Estimates for ideal, clean interfaces

cubic AuZn (110)/face-centered cubic Rh (100)
functional: ML-r2SCAN+rVV10
work of separation: 4.29 J/m²

C2/m Ta2Te3(20-1) on Fm-3m RbI(100)
functional: ML-r2SCAN+rVV10
remark: this method failed a lab check: work of separation
work of separation: 0.23 J/m²

cubic TaIr₃ (111)/cubic ScB₁₂ (111)
functional: ML-r2SCAN+rVV10
work of separation: 6.05 J/m²

orthorhombic Sr₂PdO₃ (001)/orthorhombic CaSO₄ (100)
functional: ML-r2SCAN+rVV10
work of separation: 0.52 J/m²

rhombohedral CdCN₂ (112̄0)/orthorhombic Cu₂ZnSiS₄ (010)
functional: ML-r2SCAN+rVV10
work of separation: 0.5 J/m²

hexagonal LaGa₂ (101̄1)/CsCl-type HoRh (110)
functional: ML-r2SCAN+rVV10
work of separation: 2.24 J/m²

P4/mbm Nb3B2(111) on Pnma Cr3C2(101)
functional: ML-r2SCAN+rVV10
work of separation: 5.12 J/m²

trigonal Ta₂C (101̄0)/trigonal BaMg₂As₂ (0001)
functional: ML-r2SCAN+rVV10
remark: this method failed a lab check: work of separation
work of separation: 2.44 J/m²

Pnma Sb2S3(100) on Pnma Bi2S3(100)
functional: ML-r2SCAN+rVV10
work of separation: 0.5 J/m²

monoclinic Co₂Al₉ (001)/orthorhombic Hf₃AlN (001)
functional: ML-r2SCAN+rVV10
work of separation: 3.16 J/m²

orthorhombic GeS (100)/cubic C (111)
functional: ML-r2SCAN+rVV10
work of separation: 2.71 J/m²

tetragonal FePt (100)/L12 NbRh₃ (100)
functional: ML-r2SCAN+rVV10
work of separation: 5.15 J/m²

FeB-type ZrGe (001)/orthorhombic Pb₃O₄ (110)
functional: ML-r2SCAN+rVV10
remark: this method failed a lab check: work of separation
work of separation: 1.74 J/m²

cubic ScPt₃ (110)/face-centered cubic Al (110)
functional: ML-r2SCAN+rVV10
work of separation: 5.59 J/m²

hexagonal TaB₂ (0001)/hexagonal Nb₃S₄ (101̄0)
functional: ML-r2SCAN+rVV10
work of separation: 2.52 J/m²

orthorhombic Mo₂C (010)/tetragonal TiGa₃ (101)
functional: ML-r2SCAN+rVV10
work of separation: 4.11 J/m²

cubic CoSi (100)/cubic Sc₃InN (110)
functional: ML-r2SCAN+rVV10
work of separation: 2.84 J/m²

hexagonal Co (101̄0)/hexagonal YGa₂ (0001)
functional: ML-r2SCAN+rVV10
work of separation: 3.16 J/m²

cubic YPt₃ (100)/tetragonal Bi₂O₂Se (103)
functional: ML-r2SCAN+rVV10
remark: this method failed a lab check: work of separation
work of separation: 2 J/m²

cubic MgAu (110)/monoclinic NbAs₂ (201̄)
functional: ML-r2SCAN+rVV10
work of separation: 1.82 J/m²

P4/mmm TiAl(101) on Cmcm YGe(111)
functional: ML-r2SCAN+rVV10
work of separation: 2.4 J/m²

Ce (001) on top of ZrC (110)
functional: ML-r2SCAN+rVV10
remark: this method has passed no lab check, and failed one on pairs that react
work of separation: 3.7 J/m²

CaCu5-type YCo₅ (0001)/hexagonal MnSb (101̄0)
functional: ML-r2SCAN+rVV10
work of separation: 2.77 J/m²

hexagonal WN (101̄0)/orthorhombic perovskite BaTiO₃ (100)
functional: ML-r2SCAN+rVV10
remark: this method failed a lab check: work of separation
work of separation: 1.52 J/m²